Machine-learning estimates, not calculations

crystal; theory; work of separation per unit area [J/m2]
film of titanium aluminide (001) [P4/mmm] on nickel antimonide (10-11) [P6_3/mmc]; surrogate r2SCAN+rVV10; 4.14